Machine-learning estimates, not calculations

With ML-HSE06, we obtain for Cl occupying one Si site in the first coordination shell of the Al-on-Si substitution in Si-I (remark: shallow levels aren't counted) a transition level for +2/+1 relative to the VBM of 0.57 eV.

Calculations on C on O's site next to Na on Zn's site in zincite (ZnO) with estimated HSE06 (remark: shallow levels aren't counted) yield a transition level above valence band (+4/+3) of 0.77 eV.

With estimated HSE06, we obtain for one Ti atom in place of a host B atom adjacent to the Mn_B substitutional defect in bulk hexagonal BN (remark: shallow levels aren't counted) a (+1/0) level measured from the valence band maximum of 2.2 eV.

Calculations on Hf on O's site next to interstitial H in Hf0.5Zr0.5O2 in hafnia's polar orthorhombic form, with Hf and Zr in alternate (001) planes with ML-estimated HSE06 (remark: shallow levels aren't counted) yield a ε(+7/+5) referenced to the valence band edge of 2.21 eV.

Calculations on the Si_O-N_i complex in α-quartz SiO2 (P3221) with ML-estimated HSE06 (remark: shallow levels aren't counted) yield a +2/+1 thermodynamic level (from VBM) of 1.95 eV.

With ML-predicted HSE06, we obtain for Cl at a site normally held by O in the first coordination shell of Cu occupying one Ga site in β-Ga2O3 (remark: shallow levels aren't counted) an energy of the +1/0 transition above the valence band top of 1.25 eV.

With ML-predicted HSE06, we obtain for the Na_Mg substitutional defect directly beside an extra Ni atom between lattice sites in MgO (Fm-3m) (remark: shallow levels aren't counted) a thermodynamic charge transition level (+1/0) from the valence band of 2.71 eV.

With ML-estimated HSE06, we obtain for one Ga atom in place of a host Al atom as a nearest neighbour of the Fe-on-Al substitution in wurtzite AlN (remark: shallow levels aren't counted) a location of ε(+1/0) above the valence band edge of 0.44 eV.

Calculations on the P-on-Si substitution next to W on the Si sublattice in zircon, ZrSiO4 with estimated HSE06 (remark: shallow levels aren't counted) yield a transition level above valence band (+3/+2) of 3.16 eV.

With ML-HSE06, we obtain for the first-neighbour pair formed by substitutional Fe on the Si site and Hf substituting for Si in β-Si3N4 (remark: shallow levels aren't counted) a +1/0 level, VBM-referenced of 0.26 eV.

Calculations on one Be atom in place of a host Al atom paired with a single La atom replacing Al at nearest-neighbour distance in α-Al2O3 with ML-predicted HSE06 (remark: shallow levels aren't counted) yield a position of the +2/+1 level above the VBM of 0.51 eV.

With surrogate HSE06, we obtain for a nearest-neighbor pair of a Ge_Ca substitution and copper in place of one calcium atom in CaF2 (Fm-3m) (remark: shallow levels aren't counted) a transition level above valence band (+2/+1) of 2.81 eV.

Calculations on the nearest-neighbour configuration of one In atom in place of a host Ce atom and the La_Ce substitutional defect in ceria (CeO2) (Fm-3m) with ML-predicted HSE06 (remark: shallow levels aren't counted) yield a 0/-2 thermodynamic level (from VBM) of 1.04 eV.

Calculations on the Ga_O-In_Ge pair in alpha-quartz GeO2 (P3121) with surrogate HSE06 (remark: shallow levels aren't counted) yield a transition level above valence band (0/-1) of 4.26 eV.

With surrogate HSE06, we obtain for the In vacancy paired with the Ga_In substitutional defect at nearest-neighbour distance in bixbyite In2O3 (remark: shallow levels aren't counted) a ε(+1/0) − E_V of 0.94 eV.

With ML-HSE06, we obtain for a vacancy left by a missing Be atom paired with the In-on-Be substitution at nearest-neighbour distance in wurtzite BeO (remark: shallow levels aren't counted) an energy of the -1/-3 transition above the valence band top of 8.49 eV.